Li3PaSn2Te6 (C2/m) by ML-r²SCAN+rVV10 shifted to the HSE06 gap → refractive index in the long-wavelength limit 3.25
N4Na2NdTc (Pmn21) by ML-r²SCAN shifted to the HSE06 gap → refractive index in the long-wavelength limit 2.40
Hg2MgS4Zn (I-42m) by ML-r²SCAN+rVV10 shifted to the HSE06 gap → refractive index in the long-wavelength limit 2.44
C8Li11N4NaTe8 (P-1) by ML-r²SCAN+rVV10 shifted to the HSE06 gap → refractive index in the long-wavelength limit 2.52
C4H12O3As2 (C2/c) by ML-r²SCAN+rVV10 shifted to the HSE06 gap → refractive index in the long-wavelength limit 1.63
beryllium chloride (BeCl2) (Ibam) by ML-r²SCAN+rVV10 shifted to the HSE06 gap → refractive index in the long-wavelength limit 1.67
ordered Tm2Se1.5S1.5 (I213) by ML-r²SCAN shifted to the HSE06 gap → refractive index in the long-wavelength limit 2.52
Ag5Br2F3 (C2/m) by ML-r²SCAN shifted to the HSE06 gap → refractive index in the long-wavelength limit 2.10